These calculated values have been blurred a little, so none is exact

We ran approximate HSE06 on the O monovacancy directly beside a vacant O site in monoclinic HfO2 and found that its -1/-2 ionization level above the VBM is 4.89 eV.

When C substituting for N in wurtzite AlN is calculated with approximate HSE06, the +1/0 level, VBM-referenced is 0.95 eV.

We ran approximate HSE06 on O replacing a C atom beside As in place of one Si atom in 4H-SiC and found that its +3/+2 charge-state transition energy above the VBM is 0 eV.

We ran approximate HSE06 on N on O's site next to a vacancy of O in HfZrO4 in Pc (an ordered alloy) (remark: a level of N_O–v_O may be missing) and found that its neutral binding energy is 2.6 eV.

We ran approximate HSE06 on a complex of B at a Ga site and a Sc_Ga substitution in wurtzite GaN in P63mc and found that its depth of the +1/0 level below the CBM is 2.76 eV.

We ran approximate HSE06 on Cl on O's site next to interstitial O in α-Al2O3 and found that its transition level above valence band (+1/-1) is 3.6 eV.

We ran approximate HSE06 on La replacing a Zr atom paired with Ta substituting for Zr in baddeleyite (ZrO2) (remark: the host may rearrange around La_Zr–Ta_Zr(+2); the host may rearrange around La_Zr(+1)) and found that its energy lowering upon pairing, La_Zr(+1) + Ta_Zr(+1) → La_Zr–Ta_Zr(+2) is 0.43 eV.